Compound; Space group; Case; Method; Remark; Result
orthorhombic PaTaC2(103) slab; Pnma, orthorhombic; -; ML-DFT-r2SCAN; -; surface energy γ 2.6 J m-2
In0.9375Ga0.0625As/Zn0.875Mg0.125S0.0625Se0.9375 on InP(001); -; -; ML-HSE06 + SOC; this method failed a lab check; valence band step from Zn0.875Mg0.125S0.0625Se0.9375 to In0.9375Ga0.0625As 1.0 eV
cubic LiInAl4S8(111) slab; F-43m, cubic; -; ML-r²SCAN+rVV10; -; surface energy γ 0.7 J m-2
ML PtSe2 in contact with Au (100); -; -; ML-r²SCAN+rVV10; -; unrelaxed separation energy per unit area 0.9 J m-2
Li2CaO2; P63/mmc; -; ML-DD-r²SCANH with spin-orbit coupling; -; predicted band gap 7.5 eV
trigonal CaNb2O6(01-14) slab; P-3c1, trigonal; from the bulk band edges; ML-DFT-HSE06; -; ionization potential 8.4 eV
cubic Dy2V2O7; Fd-3m, cubic; -; ML-r²SCAN+U; without LO-TO splitting; highest Γ-point phonon frequency 753 cm-1
amorphous Cu54Si46 oxynitride with 38% N; -; -; ML-r²SCAN+rVV10; a learned potential made the glass; density 3.8 g/cm³
rhombohedral O2TaV3C4; R-3m, rhombohedral; neutral vacant carbon site, carbon-rich environment; ML-DFT-r2SCAN; -; energy of formation -0.4 eV
a-(Ta2O5)0.562(GeO2)0.438; -; -; ML-r²SCAN+rVV10; a learned potential made the glass; elastic modulus (E) 83 GPa
tetragonal EuRhAl3(100) slab; I4mm, tetragonal; -; ML-DFT-r2SCAN; -; E_vac − E_F 3.9 eV
hexagonal RbHg(NO3)Cl2; P63/mmc, hexagonal; -; ML-DFT-r2SCAN; -; predicted band gap 3.6 eV